Estimated by a model fitted to DFT

formula & theory & remark & interfacial work of separation [J/m²] \\
\hline
Pt(001)/Ga$_{2}$O$_{3}$(100) (β-gallia type) & estimated r²SCAN+rVV10 & this method failed a lab check: a work of adhesion's change between two substrates & 0.9 \\
P63/mmc Ti3AlC2(0001) on P6/mmm YGa2(10-11) & estimated r²SCAN+rVV10 & - & 3.1 \\
P4/nmm ThOSe(001) on Pnnm FeSe2(101) & estimated r²SCAN+rVV10 & - & 1.1 \\
film of Bi$_{2}$Te$_{3}$(0001) [R-3m] on CdBr$_{2}$(0001) [P6$_{3}$mc] [4H polytype] & estimated r²SCAN+rVV10 & - & 0.2 \\
film of Co(10-10) [P6$_{3}$/mmc] on YSi$_{2}$(101) [I4$_{1}$/amd] & estimated r²SCAN+rVV10 & - & 3.6 \\
film of Pb(100) [Fm-3m] on ScS(100) [Fm-3m] & estimated r²SCAN+rVV10 & - & 0.7 \\
film of NiMnSb(111) [F-43m] on Mo$_{3}$Te$_{4}$(01-12) [R-3] & estimated r²SCAN+rVV10 & - & 1.5 \\
I-42d CdGeAs2(101) on R3m GeTe(11-20) & estimated r²SCAN+rVV10 & - & 0.5 \\
film of TiGa$_{3}$(112) [I4/mmm] on Pd$_{7}$Se$_{4}$(010) [P2$_{1}$2$_{1}$2] & estimated r²SCAN+rVV10 & - & 2.6 \\
film of AuSn(10-11) [P6$_{3}$/mmc] on Ba$_{3}$In$_{2}$O$_{6}$(001) [I4/mmm] & estimated r²SCAN+rVV10 & this method failed a lab check: work of separation & 1 \\
Cmcm YGe(111) on Fm-3m Au(111) & estimated r²SCAN+rVV10 & - & 2.2 \\
Pbca ZnAs(010) on Fm-3m CdF2(110) & estimated r²SCAN+rVV10 & - & 0.9 \\